ML estimates for materials that may not exist (not simulated directly).

crystal	space group	case	functional	remark	result
Sr$_{2}$Pt$_{3}$CaAs$_{4}$	P-4m2	-	ML-r2SCAN	-	E$_{coh}$ per atom 4.40 eV atom⁻¹
Fe7N3	P63mc	-	ML-r2SCAN	-	maximum plasma frequency 1.77 eV
Ag$_{2}$O$_{3}$(110)/TcP$_{3}$(100)	-	-	ML-r²SCAN+rVV10	-	minimum distance across the interface d$_{min}$ 1.53 Å
C$_{4}$Li$_{4}$SrO$_{6}$	P2$_{1}$/c	-	ML-r²SCAN+rVV10 shifted to the HSE06 gap	-	optical birefringence at 589 nm 0.154
Li$_{4}$AlTcO$_{6}$	C2	-	ML-r2SCAN	-	volume-normalised absorption cross-section of a small spherical particle in water over 400–700 nm 2.71 μm²/μm³
ZnAl$_{2}$SnP$_{4}$	I-42m	missing Al atom ($\mathrm{V_{Al}}$)	ML-HSE06	further charges may be stable	(+/0) defect level below the bottom of the conduction band 0.75 eV
Sc8RhPd2	C2/m	-	ML-r2SCAN	-	width of the energy range where the principal components of Re ε differ in sign 0.000 eV
Ra$_{2}$TlSb$_{2}$F	Cm	-	ML-r²SCAN+rVV10	-	mean atomic volume 34.4 Å³/atom